Estimated by a model fitted to DFT

Calculations on P6/mmm NbAu2(10-11) on R-3m RbHoO2(10-11) with surrogate r2SCAN+rVV10 (remark: this method failed a lab check: work of separation) yield an interface separation energy of 1.17 J/m^2.